Estimated by a model fitted to DFT

Formula & Theory & Remark & Interface separation energy [J/m^2] \\
\hline
hexagonal NbSe₂(0001) grown on hexagonal NbSi₂(0001) & estimated r2SCAN+rVV10 & - & 1.35 \\
orthorhombic Ru₄Si₃(001) grown on ε-GaSe(0001) & estimated r2SCAN+rVV10 & this method failed a lab check: work of separation & 0.75 \\
cubic NiAl(110) grown on bcc Na(110) & estimated r2SCAN+rVV10 & - & 1.31 \\
tetragonal VNi₃(001) grown on orthorhombic Sr₃GeO(010) & estimated r2SCAN+rVV10 & this method failed a lab check: work of separation & 1.78 \\
L12 ScRh₃(100) grown on monoclinic Pd₇Se₂(101̄) & estimated r2SCAN+rVV10 & - & 3.75 \\
cubic LaZn(110) grown on L10 NbIr(100) & estimated r2SCAN+rVV10 & - & 3.71 \\
I41md TaAs(101) on Im-3m Nb(111) & estimated r2SCAN+rVV10 & - & 3.69 \\
pyrite-type PdAs₂(100) grown on tetragonal NaMgAs(001) & estimated r2SCAN+rVV10 & this method failed a lab check: work of separation & 0.57 \\